Estimated by a model fitted to DFT

compound  functional  remark  work per unit area to separate the interface into two free surfaces [J/m^2]
hexagonal C(0001)/cubic BaF2(110)  ML-r2SCAN+rVV10  this method failed a lab check: work of separation  0.28
tetragonal TaAs(001)/cubic FeNi3(111)  ML-r2SCAN+rVV10  -  4.71